Machine-learning estimates, not calculations

crystal & functional & remark & work of separation (WoS) [J/m^2] \\
\hline
orthorhombic SrSi$_{6}$N$_{8}$(110)/monoclinic NiPS$_{3}$(001) junction & ML-r2SCAN+rVV10 & - & 0.4 \\
hexagonal Ta$_{3}$AlC$_{2}$(0001)/orthorhombic SrRuO$_{3}$(100) junction & ML-r2SCAN+rVV10 & - & 3.5 \\
monoclinic Pt$_{3}$Si(11$\bar{1}$)/cubic BaO(100) junction & ML-r2SCAN+rVV10 & this method failed a lab check: work of separation & 1.1 \\
cubic Cu(111)/tetragonal Ca$_{4}$Bi$_{2}$O(001) junction & ML-r2SCAN+rVV10 & this method failed a lab check: work of separation & 1.3 \\
TiO$_{2}$(112) (I4$_{1}$/amd)/cubic BaO(100) junction & ML-r2SCAN+rVV10 & - & 0.7 \\
R-3 Mo3Te4(01-12) on Pm-3m MgAg(110) & ML-r2SCAN+rVV10 & - & 0.9 \\
orthorhombic ScGe(001)/orthorhombic Nb$_{2}$C(100) junction & ML-r2SCAN+rVV10 & - & 3.2 \\
orthorhombic FeAl$_{6}$(111)/cubic Na(110) junction & ML-r2SCAN+rVV10 & - & 1 \\
tetragonal PbClF(001)/rhombohedral RbLuSe$_{2}$(10$\bar{1}$1) junction & ML-r2SCAN+rVV10 & - & 0.2 \\
cubic NdPt$_{2}$(110)/tetragonal MoO$_{2}$(101) junction & ML-r2SCAN+rVV10 & - & 2.8 \\
orthorhombic Pd$_{3}$Te$_{2}$(010)/cubic FeS$_{2}$(100) junction & ML-r2SCAN+rVV10 & this method failed a lab check: work of separation & 1.4 \\
P-6m2 MoP(10-11) on I4mm Pb2ZrTiO6(110) [perovskite (100)] & ML-r2SCAN+rVV10 & this method failed a lab check: work of separation & 1.8 \\
tetragonal CaGeN$_{2}$(110)/rhombohedral Bi$_{2}$Te$_{2}$S(0001) junction & ML-r2SCAN+rVV10 & - & 0.4 \\
orthorhombic ZrGe(110)/cubic GaP(100) junction & ML-r2SCAN+rVV10 & this method failed a lab check: work of separation & 2.2 \\
cubic YZn(111)/cubic Na$_{2}$O(111) junction & ML-r2SCAN+rVV10 & this method failed a lab check: work of separation & 1.2 \\
Cmcm ZrGe2(010) on Pm-3m KTaO3(110) & ML-r2SCAN+rVV10 & this method failed a lab check: work of separation & 1.7 \\